Neural-network predictions for possibly hypothetical materials (not calculations)

Ti2C (111)/PbSe (110) junction; ML-r²SCAN+rVV10 (remark: this method failed a lab check); work of separation per unit area: 2.85 J m⁻²
Sb2AsS2 (20-1)/TiNb3O6 (10-11) junction; ML-r²SCAN+rVV10 (remark: this method failed a lab check); work of separation per unit area: 0.70 J m⁻²
ZrN (100)/InN (11-20) junction; ML-r²SCAN+rVV10 (remark: this method failed a lab check); work of separation per unit area: 2.33 J m⁻²
I4/m Zr5Te4(110) on F-43m TiPtGe(100); ML-r²SCAN+rVV10 (remark: this method failed a lab check); work of separation per unit area: 1.64 J m⁻²
Ccce AuSn4(010) on Pnma Ca2GeO4(100); ML-r²SCAN+rVV10 (remark: this method failed a lab check); work of separation per unit area: 0.66 J m⁻²
Pm-3m CsPbCl3(100) on I4/mmm MoSi2(001); ML-r²SCAN+rVV10 (remark: this method failed a lab check); work of separation per unit area: 0.65 J m⁻²
Al (110)/Rb2O (110) junction, lattice match 3; ML-r²SCAN+rVV10 (remark: this method failed a lab check); work of separation per unit area: 1.45 J m⁻²
Mn5Ge3 (0001)/PbS (110) junction; ML-r²SCAN+rVV10 (remark: this method failed a lab check); work of separation per unit area: 1.45 J m⁻²
VH2 (111)/Li2Te (111) junction; ML-r²SCAN+rVV10 (remark: this method failed a lab check); work of separation per unit area: 0.41 J m⁻²
PdCoO2 (01-15)/rhombohedral GeTe (11-20) junction; ML-r²SCAN+rVV10 (remark: this method failed a lab check); work of separation per unit area: 1.81 J m⁻²
SrF2 (111)/cubic GaN (100) junction, lattice match 2; ML-r²SCAN+rVV10 (remark: this method failed a lab check); work of separation per unit area: 1.23 J m⁻²
YZn (100)/ErNiSb (110) junction; ML-r²SCAN+rVV10 (remark: this method failed a lab check); work of separation per unit area: 2.26 J m⁻²
F-43m CdTe(100) on I-42d CuInSe2(101); ML-r²SCAN+rVV10 (remark: this method failed a lab check); work of separation per unit area: 0.57 J m⁻²
P4/mmm MnPd(001) on Fddd Ag2SO4(011); ML-r²SCAN+rVV10 (remark: this method failed a lab check); work of separation per unit area: 1.83 J m⁻²
Fe3Si (110)/HoS (100) junction; ML-r²SCAN+rVV10 (remark: this method failed a lab check); work of separation per unit area: 2.01 J m⁻²
FeAl6 (001)/SrV2O6 (001) junction; ML-r²SCAN+rVV10 (remark: this method failed a lab check); work of separation per unit area: 1.72 J m⁻²
Pd (100)/BaCO3 (101) junction; ML-r²SCAN+rVV10 (remark: this method failed a lab check); work of separation per unit area: 0.73 J m⁻²
Nb3Pt (100)/Be (10-10) junction; ML-r²SCAN+rVV10 (remark: this method failed a lab check); work of separation per unit area: 4.00 J m⁻²
rhombohedral InSe (0001)/Na2O (111) junction; ML-r²SCAN+rVV10 (remark: this method failed a lab check); work of separation per unit area: 0.26 J m⁻²
Ag2BaGeS4 (001)/InGaN2 (010) [wurtzite (10-10)] junction; ML-r²SCAN+rVV10 (remark: this method failed a lab check); work of separation per unit area: 1.10 J m⁻²
Mo5Si3 (101)/Zr (10-11) junction; ML-r²SCAN+rVV10 (remark: this method failed a lab check); work of separation per unit area: 4.46 J m⁻²
t-ZrO2 (101)/MoC (11-20) junction; ML-r²SCAN+rVV10 (remark: this method failed a lab check); work of separation per unit area: 2.25 J m⁻²
AuZn (110)/GaGeTe (0001) junction; ML-r²SCAN+rVV10 (remark: this method failed a lab check); work of separation per unit area: 0.45 J m⁻²
P63/mmc Zn(0001) on P3221 SiO2(01-11), fit 2; ML-r²SCAN+rVV10 (remark: this method failed a lab check); work of separation per unit area: 0.83 J m⁻²